crystal; symmetry; functional; optical dielectric constant (imaginary part, 633 nm)
La2NbSbAs2; P63/mmc, No. 194; ML-r2SCAN meta-GGA; 12.1
PdIn2; Fm-3m, No. 225; ML-r2SCAN meta-GGA; 7.3
La2Pd4GeZn3; P-4m2; ML-r2SCAN meta-GGA; 13.4
Li7MgGa6Ni4; P-6m2; ML-r2SCAN meta-GGA; 10.8
La2Sc4GaMo2As4; P4/mbm, No. 127; ML-r2SCAN meta-GGA; 15.4
AgGa4Pd; C2/m; ML-r2SCAN meta-GGA; 27.0
Sc2Ir4MgAl; Amm2, No. 38; ML-r2SCAN meta-GGA; 19.7
Ba4Ti4O11; P4/mmm; ML-r2SCAN meta-GGA; 0.4
Ti2ZnN; C2/m; ML-r2SCAN meta-GGA; 20.0
WFeNiCu; I-4m2, No. 119; ML-r2SCAN meta-GGA; 30.7
Zr2Ta2Ru; I4/mmm, No. 139; ML-r2SCAN meta-GGA; 23.5
Sc4Ga4SnGe3Ir4; Imm2, No. 44; ML-r2SCAN meta-GGA; 17.8
Ca4La2Y11Au21; F-43m; ML-r2SCAN meta-GGA; 8.3
SrRhAgF; P4/nmm, No. 129; ML-r2SCAN meta-GGA; 11.7
LaNi4Al; Cmmm, No. 65; ML-r2SCAN meta-GGA; 20.1
La4Ir2Ag5; P2/m; ML-r2SCAN meta-GGA; 16.4